Values estimated by a neural network (not first-principles results):

When Ba2InGa8Ge7 in C2/c, #15 is calculated with ML-HSE06, the estimated E_gap is 0.00 eV.
We ran ML-HSE06 on Rb3NaIrO4 in C2/c, #15 and found that its estimated E_gap is 2.52 eV.
When Fr2NpO4(O2) in Immm, #71 is calculated with ML-HSE06, the estimated E_gap is 2.75 eV.
When ZrHg3Se2F6 in F-43m, #216 is calculated with ML-HSE06, the estimated E_gap is 3.59 eV.